Estimated by a model fitted to DFT

{"formula": "triclinic HfZrO₄(001) [baddeleyite (001)] with a CoPt(100) overlayer", "xc": "ML-r2SCAN+rVV10", "remark": "this method failed a lab check: work of separation", "ideal work of separation (W_sep) [J m-2]": 2}